According to ML-r2SCAN+U and HSE06, Ba2FeSbO6 (space group Fm-3m) has a static permittivity of 24.1.

At the ML-r2SCAN level, PtHfTe4 (space group P-3, #147) shows an energy of formation of -0.64 eV/atom.